Be2Co8Si5 (space group I4/mmm); ML-r2SCAN; formation energy -0.36 eV per atom